Properties predicted by machine learning for real and hypothetical materials (not first-principles results).

formula  symmetry  system  method  phonon thermal conductivity parallel to c [W m-1 K-1]
HfVO4  Pmn21  at 300 K  ML-r²SCAN+U  7.5
YRhF6  R-3  at 300 K  ML-r2SCAN  3.9
ScFe2AsSe4S3  P-1  at 300 K  ML-r²SCAN+rVV10  1.11
CaAl2O7B2  R-3c  at 300 K  ML-r2SCAN  3.7
K2B2S7  C2/c  at 300 K  ML-r2SCAN  1.19
CsTi2P3O12  R-3c  at 300 K  ML-r2SCAN  2.86
Ba2SeS  I41/amd  at 300 K  ML-r²SCAN+rVV10  4.7
RbNa2CrO4  I-42m  at 300 K  ML-r²SCAN+U  1.76
PtB2O4  P63  at 300 K  ML-r2SCAN  44
N3Ta2O8  P21/c  at 300 K  ML-r²SCAN+U  1.94
Cd6Sc2GdP3O18  Pm  at 300 K  ML-r2SCAN  1.32
MnTa2O6 (manganese tantalate)  R3m  at 300 K  ML-r2SCAN  3.51
K3ZrO8S  Cm  at 300 K  ML-r2SCAN  0.97
Ba2CoF6 (barium cobalt fluoride)  Cmce  at 300 K  ML-r²SCAN+U  1.92
HgBe2Se3 (mercury beryllium selenide)  Cc  at 300 K  ML-r²SCAN+rVV10  2.80
SnVO4  Pmn21  at 300 K  ML-r²SCAN+U  10.5
ordered Mg0.4Hg0.2Zn0.4Te  I-4m2  at 300 K  ML-r²SCAN+rVV10  1.04
K2PbO2  C2/c  at 300 K  ML-r2SCAN  1.67
NiPt4As6O24  R-3  at 300 K  ML-r2SCAN  4.4
Fr3Fe2F9 (francium iron fluoride)  R-3  at 300 K  ML-r²SCAN+U  0.70
RhBiTc2Zr2O11  P-421c  at 300 K  ML-r2SCAN  2.22
MgBi2V2O9 (magnesium bismuth vanadium oxide)  Cmc21  at 300 K  ML-r2SCAN  1.49
BaSe3 (barium triselenide)  P-421m  at 300 K  ML-r²SCAN+rVV10  1.26
AgK3Ge4As4  Pbcn  at 300 K  ML-r²SCAN+rVV10  0.64